Using Rb0.4Cs0.6ClO3? Its ML-estimated refractive index is 1.51.